Note: every value here is a machine-learned estimate of the named method's result; none was calculated or measured. Some random noise has been added.

For the pairing energy (isolated neutral defects minus neutral pair, positive if bound) for CdTe (F-43m) with an interstitial Ag atom sitting right next to Se on the Te sublattice, the estimated HSE06 value is -0.2 eV.
Applied to the 1NN complex of substitutional F on the O site with the La-on-Zn substitution in wurtzite ZnO, estimated HSE06 gives the pair binding energy (neutral charge states, negative if unbound) as 0.8 eV.
Note that the estimated HSE06 binding energy for the Zr_In substitutional defect with the Ca-on-In substitution as its nearest neighbour in InP (remark: all defects neutral) is 1.7 eV.
The predicted defect-defect binding energy for a complex of one Si atom in place of a host O atom and the Ni_i defect at nearest-neighbour separation in α-Al2O3 (remark: all defects neutral), using estimated HSE06, is 4.38 eV.
The value we adopt for the estimated HSE06 pairing energy (isolated neutral defects minus neutral pair, positive if bound) of Cd at a site normally held by Be and a single O interstitial on neighbouring sites in BeO (P63mc) is about 1.1 eV.
Question: For the Ni_i defect with Bi at a site normally held by O as its nearest neighbour in Ga2O3, what is the neutral complex binding energy in estimated HSE06? Answer: 2.1 eV.
If you need the defect-pair binding energy (all species neutral, positive for attraction) for a defect pair in ZrSiO4 with an interstitial O atom next to Hf at an interstitial site, estimated HSE06 gives 5.9 eV.
Modelling vanadium on the Ce sublattice and substitutional Sn on the Ce site on neighbouring sites in CeO2 with estimated HSE06, one finds that the association energy (energy released on pairing, with all species neutral) is about 1.1 eV.
With estimated HSE06, the defect-defect binding energy for tetragonal SrTiO3 in which a vacancy left by a missing O atom has captured a single O interstitial (remark: all defects neutral) is 6.67 eV.
Estimated HSE06 binding energy (cost of moving the two defects far apart, all species neutral) for interstitial Ru and one Cl atom in place of a host P atom on neighbouring sites in GaP: about 0.5 eV.
We report the estimated HSE06 association energy (energy released on pairing, with all species neutral) for the 1NN complex of an empty S lattice site with a single Mo atom replacing Zn in ZnS as 1.2 eV.
Going by estimated HSE06, the binding energy (energy released when two neutral defects form a neutral pair) for a complex of a single Ti atom replacing Ga and Mg on the Ga sublattice at nearest-neighbour separation in GaAs (F-43m) should be 1.4 eV.
According to estimated HSE06, the pair binding strength (energy by which the neutral pair lies below its separate neutral constituents) for InGaZnO4 (P2/m) with the Te_O substitutional defect sitting right next to an interstitial vanadium atom equals -0.07 eV.
The entry for a defect pair in Ga2O3 (C2/m) with the Bi-on-O substitution next to Mo at an interstitial site records the estimated HSE06 binding energy (neutral pair relative to its separate neutral parts, positive if bound) as 1.65 eV.
For the Sn-on-Te substitution and one Ni atom in place of a host Te atom in adjacent positions in the monolayer MoTe2 lattice (remark: all defects neutral), the binding energy expected from estimated HSE06 is 0.9 eV.
The short answer is that the estimated HSE06 binding energy (energy released when two neutral defects form a neutral pair) for Hf0.5Zr0.5O2 in hafnia's polar orthorhombic form, with Hf and Zr in alternate (001) planes containing interstitial Zr and Mn at a site normally held by Hf as nearest neighbours is 8.61 eV.
